{"compound": "amorphous BYO3 gate dielectric on GaN", "method": "ML-r2SCAN with hybrid band edges", "remark": "a learned potential made the glass; this method failed a lab check", "CBO (BYO3 minus GaN) [eV]": 2.71}
{"compound": "amorphous Ti2Sc2O7 gate dielectric on Si", "method": "ML-r2SCAN with hybrid band edges", "remark": "a learned potential made the glass; this method failed a lab check", "CBO (Ti2Sc2O7 minus Si) [eV]": 0.50}
{"compound": "amorphous NbO1.82N0.45 gate dielectric on InAs", "method": "ML-r2SCAN with hybrid band edges", "remark": "a learned potential made the glass; this method failed a lab check", "CBO (Nb1O1.82N0.45 minus InAs) [eV]": 1.68}
{"compound": "amorphous B0.6Nb0.4N1.9 gate dielectric on InGaSb2", "method": "ML-r2SCAN with hybrid band edges", "remark": "a learned potential made the glass; this method failed a lab check", "CBO (B0.6Nb0.4N1.9 minus InGaSb2) [eV]": 1.55}